Predictions of a model fitted to DFT for known or invented materials (not simulated directly):

We ran ML-r2SCAN, quasi-harmonic to first order on LaFe₄Ga₈ in I4/mmm and found that its average linear CTE at 300 K (r2SCAN) is 16 ppm/K.

When RbGdMnSe₃ in Pmn2₁ is calculated with ML-r2SCAN+rVV10, the estimated energy gap is 2.0 eV.

We ran ML-HSE06 on LiCa₄H₃N₄ in I4mm and found that its estimated energy gap is 2.4 eV.

We ran ML-r2SCAN+rVV10 on a (101)-oriented surface of Li₂VO₃(OH) in P2₁ and found that its specific surface energy is 0.5 J m⁻².

When ScGaGe in Pnma is calculated with ML-r²SCAN, the electron-phonon resistivity at 300 K is 40 μΩ·cm.

When HgMgSbBr (001) in Pmma is calculated with ML-r2SCAN+rVV10, the VBM depth below vacuum is 5.4 eV.

We ran ML-r2SCAN with HSE06's shift on amorphous Hf₀.₅₁Nb₀.₂₂Ge₀.₁₉Ti₀.₀₈O₂.₁₁ (remark: a learned potential made the glass; this method failed a lab check) and found that its estimated Tauc band gap is 4.4 eV.

When Pt₃Ir₅ in Cmmm is calculated with ML-r²SCAN, the E_form is 0.1 eV per atom.